These calculated values have been blurred a little, so none is exact

- monoclinic ZrO2, nearest-neighbour configuration of the C-on-O substitution and one Al atom in place of a host Zr atom: approximate HSE06 (remark: the host may rearrange around C_O(+4)) binding energy (positive if they attract) (Al_Zr(-1) + C_O(+4) → Al_Zr–C_O(+3)) 2.81 eV
- zinc-blende AlAs, nearest-neighbor pair of an arsenic vacancy and silicon replacing an aluminum atom: approximate HSE06 (remark: Si_Al–v_As can rearrange into a lower defect) charge-neutral pair binding energy 1.05 eV
- corundum (Al2O3), Zr_Al-H_i complex: approximate HSE06 binding energy when E_F lies at the conduction band's bottom 1.11 eV
- diamond cubic Si in Fd-3m, Au on Si's site next to interstitial vanadium (V, which isn't a vacancy): approximate HSE06 hybrid DFT (0/-) thermodynamic transition level above the valence band edge 0.35 eV
- β-Ga2O3, one H atom in an interstitial position with Li on the Ga sublattice as its nearest neighbour: approximate HSE06 fixed-charge binding energy (q = 0) 1.42 eV
- wurtzite GaN in P63mc, O at a site normally held by N next to one Mn atom in place of a host Ga atom: approximate HSE06 neutral binding energy 1.83 eV
- α-quartz SiO2, mobile interstitial S in the -2 charge state: approximate r2SCAN migration barrier (along [0 0 1]) 0.83 eV
- zincite (ZnO), N on the O site next to a Zn interstitial: approximate HSE06 energy released by the reaction N_O(-1) + Zn_i(+2) → N_O–Zn_i(+1) 1.52 eV
- zinc-blende InP in F-43m, substitutional O on the P site and N at a site normally held by P on neighbouring sites: approximate HSE06 Fermi-level-dependent binding energy at the conduction band's bottom 0.23 eV
- cubic Y2O3 in Ia-3, Si substituting for Y in the first coordination shell of a single O vacancy: approximate HSE06 +3/+2 level relative to the VBM 3.39 eV
- bixbyite Sc2O3, vacancy-assisted Fe on Sc sites (with V_Sc) in charge state -3, unpaired electrons: 5: approximate r2SCAN diffusion barrier (in all three dimensions) 2.98 eV
- quartz-type GeO2, interstitially diffusing Ga with charge +3: approximate HSE06 migration barrier (along [0 0 1]) 0.43 eV